Machine-learning estimates, not calculations

formula	space group	case	functional	result
zinc-blende GaAs	F-43m	S on As's site next to Zr on Ga's site	surrogate HSE06	pairing energy for neutral pair from neutral constituents (positive if bound) 0.33 eV
α-gallium(III) nitride	-	(Mn_i + Cl_i) complex	estimated HSE06	pairing energy for neutral pair from neutral constituents (positive if bound) 1.08 eV
baddeleyite (zirconium oxide)	-	(Li_i + V_O) complex	estimated HSE06	pairing energy for V_O^{-1} + Li_i^{0} -> (V_O–Li_i)^{-1} (positive if bound) 1.08 eV
4H-carborundum	-	(Sn_C + F_C) complex	estimated HSE06	pairing energy for neutral pair from neutral constituents (positive if bound) 1.68 eV